Formula  Symmetry  Functional  Predicted band gap [eV]
ScTa3Ti2Co2  R-3m  ML-GGA-PBEsol  0.00
orthorhombic CdGa2O4  Cmcm  ML-GGA-PBEsol  1.22
rhombohedral LiAlSeS  R3m  ML-r²SCAN  3.01
La4ReAu2Si3HCl  P3m1  ML-GGA-PBEsol  0.00